SrYAsO (P63mc, no. 186) was studied in ML-r²SCAN, where its maximum piezoelectric coupling k² for the thickness mode equals 2.19 %.